Estimates for ideal, clean interfaces

Crystal; Functional; Remark; Result
RbTbS2(10-14)/TbVO4(100) stack; ML-predicted r²SCAN+rVV10; -; work of separation (WoS) 0.62 J m⁻²
Bi2SiO5(110)/SrWO4(001) stack; ML-predicted r²SCAN+rVV10; -; work of separation (WoS) 0.53 J m⁻²
ZrC(100)/VB2(10-12) stack; ML-predicted r²SCAN+rVV10; -; work of separation (WoS) 2.82 J m⁻²
P63/mmc Na3Sb(10-10) on Pm-3m KMgF3(100); ML-predicted r²SCAN+rVV10; -; work of separation (WoS) 0.38 J m⁻²
Ti3Al(0001)/Ti3Ge(101) stack; ML-predicted r²SCAN+rVV10; -; work of separation (WoS) 3.79 J m⁻²
Cs(100)/Pt6Si5(001) stack; ML-predicted r²SCAN+rVV10; -; work of separation (WoS) 1.04 J m⁻²
LaMg2(100)/HoMg(100) stack; ML-predicted r²SCAN+rVV10; -; work of separation (WoS) 1.89 J m⁻²
Fm-3m K2Te(110) on I-42m Cu2CdSnS4(001); ML-predicted r²SCAN+rVV10; -; work of separation (WoS) 0.61 J m⁻²
CuGaSe2(110)/Sr2Ta2O7(010) stack; ML-predicted r²SCAN+rVV10; -; work of separation (WoS) 0.73 J m⁻²
R-3m Sb2Te3(0001) on R-3m RbLuSe2(0001); ML-predicted r²SCAN+rVV10; -; work of separation (WoS) 0.31 J m⁻²
Pm-3m CsBr(110) on P4mm PbTiO3(100); ML-predicted r²SCAN+rVV10; -; work of separation (WoS) 0.56 J m⁻²
LiPd(10-10)/TiH2(101) stack; ML-predicted r²SCAN+rVV10; -; work of separation (WoS) 2.59 J m⁻²
Ni(111)/LiGaO2(100) (β-NaFeO2 structure); ML-predicted r²SCAN+rVV10; this method failed a lab check: a work of adhesion's change between two substrates; interfacial cleavage energy 1.97 J m⁻²
InSe(0001) [P6_3/mmc]/Ba2SnO4(001) stack; ML-predicted r²SCAN+rVV10; -; work of separation (WoS) 0.32 J m⁻²
YZn(100)/MgAl2O4(100) stack; ML-predicted r²SCAN+rVV10; this method failed a lab check: work of separation; work of separation (WoS) 2.5 J m⁻²
P-31m Ta2N(10-10) on Fm-3m Co(110); ML-predicted r²SCAN+rVV10; -; work of separation (WoS) 3.93 J m⁻²